Machine-learning estimates, not calculations

Crystal & Functional & Remark & Work of separation [J/m²] \\
\hline
Ti2AlN(0001)/DyH2(110) interface & ML-predicted r²SCAN+rVV10 & - & 2.16 \\
P63/mmc Co(0001) on Pnma NiGe(001) & ML-predicted r²SCAN+rVV10 & - & 2.97 \\
HfRu(110)/YPt3(100) interface & ML-predicted r²SCAN+rVV10 & - & 4.98 \\
NbP(001)/LiCl(100) interface & ML-predicted r²SCAN+rVV10 & this method failed a lab check: work of separation & 0.77 \\
GaAs(111)B/BaCu2S2(101) interface & ML-predicted r²SCAN+rVV10 & - & 0.96 \\
Sb(0001)/PrCd(110) interface & ML-predicted r²SCAN+rVV10 & - & 1.2 \\
Fm-3m LuS(100) on P4/nmm PbClF(001) & ML-predicted r²SCAN+rVV10 & this method failed a lab check: work of separation & 0.61 \\
P4/mbm Ta3B2(111) on C2/m Y2Si2O7(010) & ML-predicted r²SCAN+rVV10 & this method failed a lab check: work of separation & 1.59 \\
Pnma ZrGe(001) on P63/mcm Zr5Ge3(10-10) & ML-predicted r²SCAN+rVV10 & - & 3.04 \\
NdPt2(110)/Ni3C(10-14) interface & ML-predicted r²SCAN+rVV10 & - & 3.57 \\
P21/c Pd7Se2(001) on I-42d MgGeP2(100) & ML-predicted r²SCAN+rVV10 & this method failed a lab check: work of separation & 2.41 \\
BiOI(001)/RbN3(112) interface & ML-predicted r²SCAN+rVV10 & - & 0.23 \\
Cr5B3(112)/FeRh(100) interface & ML-predicted r²SCAN+rVV10 & - & 5.37 \\
Pnma BaI2(100) on I4/mmm Sr2TiO4(001) & ML-predicted r²SCAN+rVV10 & - & 0.27 \\
Te2SO7(010)/BaHfN2(001) interface & ML-predicted r²SCAN+rVV10 & - & 0.46 \\
Li2S(111)/NaHoS2(0001) interface & ML-predicted r²SCAN+rVV10 & - & 0.69 \\